Estimated by a model fitted to DFT

R3̄m KErS₂(0001) deposited on I4/mmm SnF₄(001); surrogate r2SCAN+rVV10; work of separation W_sep: 0.3 J/m²
P6̄m2 LiPd(101̄0) deposited on Pnma NiSi(001); surrogate r2SCAN+rVV10; work of separation W_sep: 3.5 J/m²
Cmcm VB(010) deposited on Pnnm CuSe₂(101); surrogate r2SCAN+rVV10; work of separation W_sep: 4.1 J/m²
I4/mmm TiAl₃(001) deposited on Pm3̄m ScAl₃(100); surrogate r2SCAN+rVV10; work of separation W_sep: 3.3 J/m²
TiN(001) on Na2O(110) (antifluorite structure); surrogate r2SCAN+rVV10 (remark: this method failed a lab check: a work of adhesion's change between two substrates); work of separation W_sep: 1.1 J/m²
P4/mmm MnPd(110) deposited on P4₂/nmc ZrO₂(101); surrogate r2SCAN+rVV10 (remark: this method failed a lab check: work of separation); work of separation W_sep: 1.3 J/m²
Tl(0001) on a Sn-terminated CaSnO₃(010) (orthorhombic perovskite structure) substrate; surrogate r2SCAN+rVV10 (remark: this method failed a lab check: a work of adhesion's change between two substrates); work of separation W_sep: 0.9 J/m²
P6̄2m Pd₂Si(101̄0) deposited on P3̄m1 Ta₂C(101̄0); surrogate r2SCAN+rVV10; work of separation W_sep: 4.7 J/m²
R3̄m MoB₂(101̄4) deposited on Pnma CoB(001); surrogate r2SCAN+rVV10; work of separation W_sep: 4.4 J/m²
I4̄3m Pd₁₆S₇(110) deposited on F4̄3m YNiSb(110); surrogate r2SCAN+rVV10 (remark: this method failed a lab check: work of separation); work of separation W_sep: 2.8 J/m²
P4/mmm MnIr(101) deposited on P2₁2₁2₁ BaSiO₃(001); surrogate r2SCAN+rVV10 (remark: this method failed a lab check: work of separation); work of separation W_sep: 1.1 J/m²
Pm3̄m ScRh₃(111) deposited on P6₃/mmc Zr₂N₂S(0001); surrogate r2SCAN+rVV10 (remark: this method failed a lab check: work of separation); work of separation W_sep: 2.6 J/m²
I4/mmm TiAl3(001) on Pm-3m VRh3(100); surrogate r2SCAN+rVV10; work of separation W_sep: 6 J/m²
Pmmn Cu₃Sn(021) deposited on Pnnm Zr₂Se(010); surrogate r2SCAN+rVV10; work of separation W_sep: 2.5 J/m²
P4mm PbTiO3(100) on F-43m YNiSb(100); surrogate r2SCAN+rVV10; work of separation W_sep: 1.6 J/m²
Im-3m W(100) on P4/nmm SnO(001); surrogate r2SCAN+rVV10 (remark: this method failed a lab check: work of separation); work of separation W_sep: 1.6 J/m²
Fm3̄m Ir(110) deposited on P6₃/mmc LiO(112̄0); surrogate r2SCAN+rVV10 (remark: this method failed a lab check: work of separation); work of separation W_sep: 3.8 J/m²
P4/mcc NbTe₄(110) deposited on Cmcm TaB(111); surrogate r2SCAN+rVV10; work of separation W_sep: 1.7 J/m²
I4/mmm WSi₂(001) deposited on Pm3̄m Ca₃BiN(100); surrogate r2SCAN+rVV10 (remark: this method failed a lab check: work of separation); work of separation W_sep: 1.9 J/m²
Pm-3m ZrRu(100) on Fm-3m AcH2(110); surrogate r2SCAN+rVV10; work of separation W_sep: 2.4 J/m²
F4̄3m TiCoSb(110) deposited on Fd3̄m CoCr₂O₄(110); surrogate r2SCAN+rVV10; work of separation W_sep: 2.7 J/m²
P2₁/c MoO₂(010) deposited on C2/c GdNbO₄(110); surrogate r2SCAN+rVV10 (remark: this method failed a lab check: work of separation); work of separation W_sep: 1 J/m²
Pm3̄m YB₆(110) deposited on Pnnm InS(100); surrogate r2SCAN+rVV10 (remark: this method failed a lab check: work of separation); work of separation W_sep: 1.1 J/m²
P6₃/mmc PtSb(101̄1) deposited on C2/m TiO(201̄); surrogate r2SCAN+rVV10; work of separation W_sep: 3.6 J/m²
Pm3̄m LaCd(111) deposited on P6₃/mmc Ti₂GaN(0001); surrogate r2SCAN+rVV10; work of separation W_sep: 2.7 J/m²
P2/c YTaO₄(001) deposited on Fm3̄m NaH(100); surrogate r2SCAN+rVV10; work of separation W_sep: 0.7 J/m²
Pm3̄m NbRh₃(110) deposited on P4/mbm Nb₃Si₂(110); surrogate r2SCAN+rVV10; work of separation W_sep: 5.4 J/m²
Pnnm NiSb₂(101) deposited on P4̄m2 HgCdTe₂(001) [zincblende (100)]; surrogate r2SCAN+rVV10 (remark: this method failed a lab check: work of separation); work of separation W_sep: 0.5 J/m²
Fm3̄m Fe₃Al(100) deposited on Pm3̄m RbMnF₃(100); surrogate r2SCAN+rVV10 (remark: this method failed a lab check: work of separation); work of separation W_sep: 1.8 J/m²
P-6m2 TaN(10-10) on P4/mmm TiAlN2(001) [rock salt (100)]; surrogate r2SCAN+rVV10; work of separation W_sep: 4.1 J/m²
P6/mmm SrPd5(10-10) on Pm-3m YZn(110); surrogate r2SCAN+rVV10; work of separation W_sep: 4.1 J/m²
Pm3̄m BaMoO₃(100) deposited on I4̄ Zr₃Te(100); surrogate r2SCAN+rVV10; work of separation W_sep: 3.1 J/m²